# Properties predicted by machine learning for real and hypothetical materials (not simulated directly)

Crystal, Method, Remark, Estimated Tauc gap [eV]
melt-quenched amorphous B19.8Si13.1Sc4.5O62.6, ML-r2SCAN with HSE06's shift, a learned potential made the glass; this method failed a lab check, 6.61